amorphous ZrCaB (atomic ratio Zr:Ca:B = 41:19:40)
functional: ML-r²SCAN
remark: a learned potential made the glass
formation energy per atom (E_form): -0.19 eV per atom

CoFeWB glass (atomic ratio Co:Fe:W:B = 36:30:9:25)
functional: ML-r²SCAN
remark: a learned potential made the glass
formation energy per atom (E_form): 0.04 eV per atom

amorphous SnAgSiS (atomic ratio Sn:Ag:Si:S = 13:10:35:42)
functional: ML-r2SCAN+rVV10
remark: a learned potential made the glass
formation energy per atom (E_form): -0.26 eV per atom

CoTaNbSi glass (atomic ratio Co:Ta:Nb:Si = 59:20:12:9)
functional: ML-r²SCAN
remark: a learned potential made the glass
formation energy per atom (E_form): -0.06 eV per atom

amorphous Pb40.5Sr9.5O50
functional: ML-r2SCAN+rVV10
remark: a learned potential made the glass
formation energy per atom (E_form): -1.50 eV per atom

TaCoAlSi glass (atomic ratio Ta:Co:Al:Si = 58:17:9:16)
functional: ML-r²SCAN
remark: a learned potential made the glass
formation energy per atom (E_form): -0.17 eV per atom

amorphous Si–Ba–O–N (28.5 at.% Si, 14 at.% Ba, 30.5 at.% O and 27 at.% N)
functional: ML-r2SCAN+rVV10
remark: a learned potential made the glass
formation energy per atom (E_form): -2.20 eV per atom

amorphous SnGeSiS (atomic ratio Sn:Ge:Si:S = 22:16:11:51)
functional: ML-r2SCAN+rVV10
remark: a learned potential made the glass
formation energy per atom (E_form): -0.35 eV per atom

FeNiB glass (atomic ratio Fe:Ni:B = 68:20:12)
functional: ML-r²SCAN
remark: a learned potential made the glass
formation energy per atom (E_form): 0.05 eV per atom

amorphous Hf17.1Nb6.4Ta4.5La4.2O67.8
functional: ML-r2SCAN+rVV10
remark: a learned potential made the glass
formation energy per atom (E_form): -3.47 eV per atom

amorphous 44.2TiO$_2$-39.5HfO$_2$-16.3Nb$_2$O$_5$ (mol%)
functional: ML-r2SCAN+rVV10
remark: a learned potential made the glass
formation energy per atom (E_form): -3.30 eV per atom

amorphous SbPSe (atomic ratio Sb:P:Se = 32:5:63)
functional: ML-r2SCAN+rVV10
remark: a learned potential made the glass
formation energy per atom (E_form): -0.15 eV per atom

amorphous ScH (atomic ratio Sc:H = 79:21, mass density 2.550 g cm⁻³)
functional: ML-r2SCAN+rVV10
remark: a learned potential made the glass
formation energy per atom (E_form): -0.04 eV per atom

amorphous Mg26.2In13.7Ge4.4O55.7
functional: ML-r2SCAN+rVV10
remark: a learned potential made the glass
formation energy per atom (E_form): -2.34 eV per atom

amorphous Sn15.4Zn11.5Al7.7Zr3.8O61.5
functional: ML-r2SCAN+rVV10
remark: a learned potential made the glass
formation energy per atom (E_form): -2.20 eV per atom

amorphous W17Se83
functional: ML-r2SCAN+rVV10
remark: a learned potential made the glass
formation energy per atom (E_form): -0.24 eV per atom